At the ML-r2SCAN and r2SCAN+rVV10 level, Mg7Cd9In4Te22 (R3c) shows a static dielectric constant of 10.
At the ML-GGA-PBEsol level, CeZr$_{5}$O$_{4}$N$_{2}$ (P2$_{1}$/m, No. 11) shows a bulk modulus of 202 GPa.
At the ML-BEEF-vdW, on RPBE's structures level, the (110) surface of YTc4Si2 (P42/mnm) shows an adsorption energy of O by BEEF-vdW of -1.6 eV.
At the ML-r2SCAN+rVV10 level, NbB(010) [Cmcm] on BaMoO$_{3}$(100) [Pm$\bar{3}$m] (remark: this method failed a lab check) shows a work of separation of 3.6 J/m².
At the ML-r²SCAN level, ordered Ba$_{2}$CuW$_{0.8}$Mo$_{0.2}$O$_{6}$ (I4/m, No. 87) shows a hole mass of 4 m_e.
At the ML-r2SCAN+rVV10 with HSE06 band edges level, the Co$_{2}$Si(100) [Pnma]/BeAl$_{2}$O$_{4}$(100) [Pnma] interface (remark: this method failed a lab check) shows an electron barrier of 4.8 eV.
At the ML-r2SCAN+rVV10 level, Rb$_{2}$SrNpTe$_{4}$ (P2/m, No. 10) shows a shear modulus of 15 GPa.
At the ML-HSE level, K7Fe10P7H7O30F19 (P21) shows an electronic permittivity of 2.5.
According to ML-r²SCAN, Ti$_{3}$TeIr$_{3}$S$_{13}$ (C2, No. 5) has an estimated band gap of 0.0 eV.
At the ML-r2SCAN+rVV10 level, Sr2SnSe2S2 (P21/m) shows a hole mass of 0.7 m_e.
At the ML-r2SCAN+rVV10 with HSE06 band edges level, a LuNbO$_{4}$(110) [C2/c]/Mg$_{3}$Nb$_{6}$O$_{11}$(01$\bar{1}$2) [P$\bar{3}$m1] stack shows a valence offset (film less substrate) of -3.8 eV.
According to ML-r²SCAN, CrMnB (Fmmm, No. 69) has a formation energy of -0.2 eV/atom.
According to ML-r²SCAN, TaVZn₁₀Ir₈ (C2/m) has a plasma frequency of 3.0 eV.
According to ML-r2SCAN+rVV10, the (001) surface of ZnCr2F12 (P-1) has an ionization potential of 9.1 eV.
According to ML-r2SCAN+rVV10 with HSE06 band edges, a Sb$_{2}$S$_{3}$(100) [Pnma]/CaPtF$_{6}$(01$\bar{1}$2) [R$\bar{3}$] stack has a valence offset (film less substrate) of 2.9 eV.
According to ML-HSE, Zn2Si11Sn3Ge4 (P3) has an estimated band gap of 0.6 eV.